Machine-learning estimates, not calculations

Crystal & Symmetry & Case & Theory & Remark & Result \\
\hline
4H-SiC & - & substitutional B on the C site adjacent to substitutional Re on the C site & surrogate HSE & - & binding energy of the complex (neutral pair from neutral constituents, > 0 is attractive) 2.69 eV \\
o-HfO2 & Pca2_1, #29 & substitutional Mn on the Hf site adjacent to substitutional Zr on the Hf site & ML-predicted HSE & shallow levels aren't counted & donor level (+/0) above Ev 1.23 eV \\